Machine-learning estimates, not calculations

At the ML-estimated r2SCAN+rVV10 level, R-3c TeO3(01-12) on P42/mmc PtS(101) shows a work of separation of 1.6 J/m².